Source of all values: a machine-learned model estimating the named method's output, not calculations or measurements. Some random noise has been added.

With the ML-predicted r2SCAN+rVV10 functional, the film-substrate work of separation (including relaxation, with the impurity remaining on the surface where it is more stable) for NiGe(210) (MnP structure) coated with Fe(110), with an amount of Cl equivalent to 0.60 ML at the boundary (remark: this method has passed no lab check, and failed one on pairs that react) works out to about 0.5 J/m².
Result for a layer of Sn(100) on a substrate of lithium niobate-type LiTaO3(11-20) with C at 0.42 monolayer coverage sandwiched between them (remark: this method failed a lab check: a work of adhesion's change between two substrates), ML-predicted r2SCAN+rVV10 level, work of adhesion (energy per area to part the interface into relaxed surfaces, leaving the impurity where the energy is lower): 0.8 J/m².
Based on ML-predicted r2SCAN, the relaxed separation work (lower of the values for leaving the impurity on the film or on the substrate) for a layer of Cu(111) on a substrate of Li2SiO3(100) (lithium metasilicate structure) with B impurities at 6.7e14 cm⁻² sandwiched between them (remark: not checked against measurements) is estimated at about 0.9 J/m².
Next is CuZn(110) in contact with CoSi(110) (FeSi structure) across an interface containing F at 10.2 atoms per nm² (remark: not checked against measurements), where ML-predicted r2SCAN puts the work of separation (relaxed separated slabs minus the joined interface, per unit area, with the impurity on its preferred side) at 0.4 J/m2.
Entry for the Cu(001)/SiO2(101) (α-cristobalite structure) interface with B at a dose of 1.3e15 cm^-2 (remark: this method failed a lab check: a work of adhesion's change between two substrates): ML-predicted r2SCAN+rVV10 work of separation = 0.5 J/m2.
Note that the ML-predicted r2SCAN relaxed separation work for an interface holding 10.3 atoms of N per square nanometre between Sr(111) and W-ended tungsten carbide-type WC(0001) (remark: not checked against measurements) is 2.9 J/m².
Within ML-predicted r2SCAN+rVV10, the separation energy per unit area (after relaxation, impurity kept on the side that minimizes the energy) for Tl(0001) deposited over 8.6 C atoms per square nanometre on V-ended VB2(0001) (aluminium diboride structure) (remark: this method has passed no lab check, and failed one on pairs that react) comes to about 1.6 J/m².
Question: For Rh(111)/CaCO3(10-14) (calcite structure) with 3.7 atoms/nm² of Ti between film and substrate (remark: not checked against measurements), what is the work of separation in ML-predicted r2SCAN? Answer: 0.94 J/m2.
For a system consisting of an interface holding H at 4.9 atoms per nm² between Co(0001) and quartz-type SiO2(0001) (remark: not checked against measurements), the ML-predicted r2SCAN relaxed interfacial work of separation is 0.2 J/m².
